Machine-learned estimates follow: all values approximate what the named method would give, and none is a calculation or measurement. Some random noise has been added.

The segregation energy (dopant energy at the best interface site minus that inside the semiconductor) obtained with ML-estimated r2SCAN for an interstitial N atom at the plane of contact between amorphous AlLaO3 and Ge(001) (remark: an idealized interface; a learned potential made the glass) is -1.8 eV.
For the defect-pair binding energy of MgO (Fm-3m) containing a single Bi atom replacing Mg and a single N atom replacing O as nearest neighbours (remark: all defects neutral), ML-estimated HSE06 yields 5.32 eV.
For Cu at an interstitial site in the interfacial region of TiAl2 (relaxed from COD 1528043)/Si(110) (remark: an idealized interface), the interfacial segregation energy expected from ML-estimated r2SCAN is -1.7 eV.
ML-estimated HSE06 puts the capture energy (drop in energy on adding one neutral interstitial to the neutral cluster) for interstitial Au attached to a complex of one vacancy and four Te on adjoining lattice sites in Ge (Fd-3m) at 1.4 eV.
